Surrogate-model predictions

According to ML-estimated r2SCAN+rVV10, cubic ZrB12(111) covered by MAX-phase Zr2InN(0001) has a work of separation of 5.87 J/m². At the ML-estimated r2SCAN+rVV10 level, Pm-3m ScPt(110) on P-3m1 TiS2(0001) (remark: this method failed a lab check: work of separation) shows a work of separation of 1.8 J/m². At the ML-estimated r2SCAN+rVV10 level, P6/mmm ThNi2(10-11) on Fd-3m LaRu2(110) shows a work of separation of 3.42 J/m². At the ML-estimated r2SCAN+rVV10 level, PbFCl-type LaSF(001) covered by orthorhombic CuTe(001) (remark: this method failed a lab check: work of separation) shows a work of separation of 0.36 J/m². At the ML-estimated r2SCAN+rVV10 level, monoclinic ZnV2O6(001) covered by cubic YPt3(110) (remark: this method failed a lab check: work of separation) shows a work of separation of 1.53 J/m². At the ML-estimated r2SCAN+rVV10 level, P63/mmc Tl(0001) on R-3c AlF3(0001) (remark: this method failed a lab check: work of separation) shows a work of separation of 0.33 J/m². At the ML-estimated r2SCAN+rVV10 level, orthorhombic SrSn(111) covered by orthorhombic YSi(001) shows a work of separation of 1.07 J/m². At the ML-estimated r2SCAN+rVV10 level, P4132 Ta3Al2C(110) on Pm-3m RbGeI3(110) (remark: this method failed a lab check: work of separation) shows a work of separation of 1.47 J/m². According to ML-estimated r2SCAN+rVV10, SiO2(110) [I-42d] covered by orthorhombic ZnAs(100) has a work of separation of 1.26 J/m². At the ML-estimated r2SCAN+rVV10 level, tetragonal TaMoN(001) covered by tetragonal Y2BiO2(103) shows a work of separation of 1.37 J/m². At the ML-estimated r2SCAN+rVV10 level, monoclinic BiScO3(010) covered by L12-ordered CuAu3(110) (remark: this method failed a lab check: work of separation) shows a work of separation of 1.24 J/m². According to ML-estimated r2SCAN+rVV10, trigonal Ta2C(0001) covered by hexagonal Co(0001) has a work of separation of 5.34 J/m². According to ML-estimated r2SCAN+rVV10, P42/mnm IrO2(110) on I4/mmm TaNi2(001) has a work of separation of 4 J/m². At the ML-estimated r2SCAN+rVV10 level, trigonal Ta2C(0001) covered by orthorhombic Nb5B6(010) shows a work of separation of 4.99 J/m². At the ML-estimated r2SCAN+rVV10 level, cubic LaH2(111) covered by D0a Cu3Al(021) shows a work of separation of 1.9 J/m². At the ML-estimated r2SCAN+rVV10 level, hexagonal Sm(0001) covered by tetragonal TaO2(100) shows a work of separation of 2.32 J/m². At the ML-estimated r2SCAN+rVV10 level, anti-K2NiF4-type Ca4P2O(001) covered by tetragonal SnO2(100) shows a work of separation of 0.94 J/m². According to ML-estimated r2SCAN+rVV10, orthorhombic YF3(010) covered by CrB-type TaB(001) (remark: this method failed a lab check: work of separation) has a work of separation of 1.09 J/m². At the ML-estimated r2SCAN+rVV10 level, rhombohedral BiI3(0001) covered by cubic TiRu(111) (remark: this method failed a lab check: work of separation) shows a work of separation of 1.44 J/m². According to ML-estimated r2SCAN+rVV10, cubic CsPbCl3(100) covered by cubic YMg(100) (remark: this method failed a lab check: work of separation) has a work of separation of 1.3 J/m². According to ML-estimated r2SCAN+rVV10, rhombohedral KLaO2(0001) covered by TiO2(100) [P42/mnm] has a work of separation of 0.39 J/m². According to ML-estimated r2SCAN+rVV10, Pbcn Mo2C(010) on Fm-3m Th(110) has a work of separation of 3.79 J/m². At the ML-estimated r2SCAN+rVV10 level, Fd-3m LaNi2(110) on Pm-3m LaZn(110) shows a work of separation of 2.3 J/m². According to ML-estimated r2SCAN+rVV10, Cmcm NbB(001) on P-4m2 Si3Ge(112) [diamond structure (110)] (remark: this method failed a lab check: work of separation) has a work of separation of 3.21 J/m². At the ML-estimated r2SCAN+rVV10 level, Pm-3m Fe4N(110) on Pna21 CdP2(100) (remark: this method failed a lab check: work of separation) shows a work of separation of 1.85 J/m². At the ML-estimated r2SCAN+rVV10 level, Pm-3m TiTc(110) on P6/mmm FeSn(20-21) shows a work of separation of 3.67 J/m². At the ML-estimated r2SCAN+rVV10 level, hexagonal BaAg5(11-21) covered by body-centered cubic Ta(110) shows a work of separation of 2.55 J/m². According to ML-estimated r2SCAN+rVV10, P42/mnm TiO2(101) on P63/mmc LiO(0001) has a work of separation of 0.54 J/m². According to ML-estimated r2SCAN+rVV10, Fe(110) on N-ended TaN(0001) (tungsten carbide structure) (remark: this method has passed no lab check, and failed one on pairs that react) has a work of separation of 4.27 J/m². According to ML-estimated r2SCAN+rVV10, orthorhombic Ba2ZnBi2(011) covered by rhombohedral Ag3AsSe3(11-20) has a work of separation of 1.08 J/m². According to ML-estimated r2SCAN+rVV10, rhombohedral RbNdSe2(0001) covered by rhombohedral InF3(0001) has a work of separation of 0.8 J/m². At the ML-estimated r2SCAN+rVV10 level, cubic YIr2(111) covered by body-centered cubic K(110) shows a work of separation of 1.17 J/m².